These calculated values have been blurred a little, so none is exact.

The table lists the approximate r2SCAN segregation energy (from the interior of Si) for Br as an interstitial at the interface of Ge on Si(110) (0.8×10¹⁴ per cm²) (remark: another sort of site lies lower) as about -0.35 eV.
With approximate r2SCAN, the segregation energy (from the interior of InP) for substitutional Zn on the Al or In site at the In0.5Al0.5As/InP(001) heterointerface (0.72×10¹⁴ atoms/cm²) is -0.03 eV.
The approximate r2SCAN result for the segregation energy (from the interior of Si) of Bi in place of Ge or Si at the interface of Si on Si0.75Ge0.25(001) (0.83×10¹⁴ per cm²) (remark: the alloy is an ordered stand-in) is 0.00 eV.
The value we adopt for the approximate r2SCAN segregation energy (from the interior of Si0.5Ge0.5) of Pb in place of Ge or Si at the interface of Si0.5Ge0.5 on Si(111) (1.95×10¹⁴ per cm²) (remark: the alloy is an ordered stand-in) is -0.02 eV.
Modelling interfacial Na_i in GaP/Si(001) (1.69×10¹⁴ atoms/cm²) with approximate r2SCAN, one finds that the segregation energy (from the interior of GaP) is -0.19 eV.
The short answer is that the approximate r2SCAN segregation energy (from the interior of GaAs) for N incorporated on the As sublattice at the Al0.25Ga0.75As-on-GaAs(001) interface (0.78×10¹⁴ atoms/cm²) is -0.4 eV.
For Ge on (001) Si with Pb substitution for either Ge or Si at the interface (0.84×10¹⁴ atoms/cm²), the segregation energy (from the interior of Si) at the approximate r2SCAN level of theory is about 0.00 eV.
Property: segregation energy (from the interior of Si0.5Ge0.5); system: the Si0.5Ge0.5/Ge(001) heterojunction with an interfacial Ge or Si atom replaced by S (1.55×10¹⁴ atoms/cm²) (remark: the alloy is an ordered stand-in); approximate r2SCAN value: 0.00 eV.
Applied to Fe in place of Al or Ga at the interface of Al0.25Ga0.75As on GaAs(001) (1.56×10¹⁴ per cm²), approximate HSE06 gives the segregation energy (from the interior of GaAs) as -0.03 eV.
In this work, the segregation energy (from the interior of Si0.75Ge0.25) for Na as an interstitial at the interface of Si0.75Ge0.25 on Si(110) (1.19×10¹⁴ per cm²) (remark: the alloy is an ordered stand-in) at the approximate r2SCAN level is about -0.05 eV.
Here the segregation energy (from the interior of In0.25Ga0.75N) for substitutional Be on the Ga or In site at the In0.25Ga0.75N/GaN(0001) heterointerface (0.95×10¹⁴ atoms/cm²) is given by approximate r2SCAN as 0.17 eV.
